Estimated by a model fitted to DFT

With ML-estimated r2SCAN+rVV10, we obtain for a Be(0001)/CaCd<sub>2</sub>As<sub>2</sub>(10-11) stack (remark: this method failed a lab check: work of separation) an ideal work of separation of 0.9 J/m2.
Calculations on a NdTe(100)/CuTe(001) stack with ML-estimated r2SCAN+rVV10 yield an ideal work of separation of 0.83 J/m2.
With ML-estimated r2SCAN+rVV10, we obtain for a LaPb<sub>3</sub>(100)/Ti<sub>3</sub>Ge(110) stack an ideal work of separation of 1.97 J/m2.
With ML-estimated r2SCAN+rVV10, we obtain for a Co<sub>2</sub>FeSi(100)/GaP(110) stack (remark: this method failed a lab check: work of separation) an ideal work of separation of 2.18 J/m2.
With ML-estimated r2SCAN+rVV10, we obtain for a RuGe(100)/GaP(100) stack an ideal work of separation of 2.33 J/m2.
Calculations on an YCu<sub>5</sub>(0001)/Cd(0001) stack with ML-estimated r2SCAN+rVV10 yield an ideal work of separation of 2.41 J/m2.
With ML-estimated r2SCAN+rVV10, we obtain for a LiF(100)/KDyS<sub>2</sub>(10-14) stack an ideal work of separation of 0.48 J/m2.
With ML-estimated r2SCAN+rVV10, we obtain for Cd(0001) on Ta-ended Ta2AlC(0001) (211 MAX structure) (remark: this method has passed no lab check, and failed one on pairs that react) an ideal work of separation of 3.09 J/m2.